Estimates from a network trained on simulations (not simulated directly).

SiYON glass (26.3 at.% Si, 11.3 at.% Y, 48 at.% O and 14.4 at.% N) by ML-HSE06 (remark: a learned potential made the glass) → predicted electronic band gap taking tail states into account 4.71 eV
YSiON glass (24.4 at.% Y, 14.3 at.% Si, 53.3 at.% O and 8 at.% N) by ML-HSE06 (remark: a learned potential made the glass) → predicted electronic band gap taking tail states into account 4.61 eV
Ga–Se–S glass (30 at.% Ga, 58 at.% Se and 12 at.% S) by ML-HSE06 (remark: a learned potential made the glass) → predicted band gap (tail states excluded) 2.09 eV
Ge–Sb–Te–S glass (7 at.% Ge, 35 at.% Sb, 47 at.% Te and 11 at.% S) by ML-HSE06 (remark: a learned potential made the glass) → predicted band gap (tail states excluded) 1.36 eV
amorphous Si68Sr32 oxide by ML-r2SCAN (remark: a learned potential made the glass) → predicted electronic band gap taking tail states into account 4.30 eV
amorphous Mg73Al27 oxide by ML-r2SCAN (remark: a learned potential made the glass) → predicted electronic band gap taking tail states into account 3.46 eV
SiMgON glass (27.6 at.% Si, 10.2 at.% Mg, 56 at.% O and 6.2 at.% N) by ML-r2SCAN (remark: a learned potential made the glass) → predicted electronic band gap taking tail states into account 3.82 eV
amorphous As57Y43 oxynitride with 39% N by ML-r2SCAN (remark: a learned potential made the glass) → predicted electronic band gap taking tail states into account 2.77 eV
SiLaTaON glass (15.2 at.% Si, 12 at.% La, 9.1 at.% Ta, 49.1 at.% O and 14.7 at.% N) by ML-r2SCAN (remark: a learned potential made the glass) → predicted electronic band gap taking tail states into account 3.08 eV
aluminum yttrium scandium silicon oxide glass (Y/(Al+Y+Sc+Si) = 0.27, Sc/(Al+Y+Sc+Si) = 0.26, Si/(Al+Y+Sc+Si) = 0.19) by ML-HSE06 (remark: a learned potential made the glass) → predicted electronic band gap taking tail states into account 5.47 eV
lanthanum aluminum silicon tantalum oxide glass (Al/(La+Al+Si+Ta) = 0.29, Si/(La+Al+Si+Ta) = 0.24, Ta/(La+Al+Si+Ta) = 0.09) by ML-r2SCAN (remark: a learned potential made the glass) → predicted electronic band gap taking tail states into account 4.34 eV
SiTiON glass (30.1 at.% Si, 6.6 at.% Ti, 43 at.% O and 20.3 at.% N) by ML-HSE06 (remark: a learned potential made the glass) → predicted electronic band gap taking tail states into account 3.07 eV
amorphous Si86Y14 oxynitride with 8% N by ML-HSE06 (remark: a learned potential made the glass) → predicted electronic band gap taking tail states into account 5.16 eV
SbTe glass (atomic ratio Sb:Te = 10:90) by ML-r2SCAN+D3 (remark: a learned potential made the glass) → predicted band gap (tail states excluded) 0.85 eV
amorphous Sr53As32Sc15 oxynitride with 14% N by ML-HSE06 (remark: a learned potential made the glass) → predicted electronic band gap taking tail states into account 3.91 eV
non-crystalline Ga–Si–Sb (79 at.% Ga, 14 at.% Si and 7 at.% Sb) by ML-r2SCAN+D3 (remark: a learned potential made the glass) → predicted band gap (tail states excluded) 1.63 eV
silicon titanium aluminum lanthanum oxide glass (Ti/(Si+Ti+Al+La) = 0.29, Al/(Si+Ti+Al+La) = 0.25, La/(Si+Ti+Al+La) = 0.16) by ML-r2SCAN (remark: a learned potential made the glass) → predicted electronic band gap taking tail states into account 3.30 eV
Si–Sb–Se–S glass (10 at.% Si, 12 at.% Sb, 24 at.% Se and 54 at.% S) by ML-HSE06 (remark: a learned potential made the glass) → predicted band gap (tail states excluded) 2.31 eV
amorphous O88Mg12 oxynitride with 21% N by ML-r2SCAN (remark: a learned potential made the glass) → predicted electronic band gap taking tail states into account 2.78 eV
silicon aluminum tantalum oxide glass (Al/(Si+Al+Ta) = 0.35, Ta/(Si+Al+Ta) = 0.09) by ML-r2SCAN (remark: a learned potential made the glass) → predicted electronic band gap taking tail states into account 4.10 eV
SiTiON glass (21.1 at.% Si, 15.3 at.% Ti, 45.2 at.% O and 18.4 at.% N) by ML-HSE06 (remark: a learned potential made the glass) → predicted electronic band gap taking tail states into account 3.01 eV
Ga–Ge–As–Se glass (13 at.% Ga, 8 at.% Ge, 16 at.% As and 63 at.% Se) by ML-r2SCAN+D3 (remark: a learned potential made the glass) → predicted band gap (tail states excluded) 1.66 eV
gallium yttrium tantalum oxide glass (Y/(Ga+Y+Ta) = 0.21, Ta/(Ga+Y+Ta) = 0.14) by ML-HSE06 (remark: a learned potential made the glass) → predicted electronic band gap taking tail states into account 4.62 eV
AlSiON glass (22.5 at.% Al, 18.4 at.% Si, 36 at.% O and 23 at.% N) by ML-r2SCAN (remark: a learned potential made the glass) → predicted electronic band gap taking tail states into account 3.34 eV